Estimates, from a fitted model

# ML-estimated band-gap energy [eV]
PbS0.16Se0.84 is 0.22
Zn0.88S0.55Ga0.12P0.45 is 2.18
O10Rb2Ti3Tm2 is 3.37
Pb0.62Sn0.38S is 0.84
Ga0.8In0.2Al3Sb4 is 1.32
Cs2SnBr0.5Cl5.5 is 4.21
CuAl0.1Ga0.9Te2 is 1.35
As0.48P0.52 is 0.21
Sn0.75Ge0.25Se is 0.91
B3Na3Nd2O9 is 5.02
Ag2GePbSe4 is 1.15
Sr3N0.92S0.06Sb0.95Bi0.05 is 1.11
La0.95Pr0.05Br3 is 5.30
Cs2SnBr3Cl3 is 3.52
P-3m1 Cs3Sb1.15Bi0.85Br9 is 2.41
CdH4Li2O10Se2 is 4.67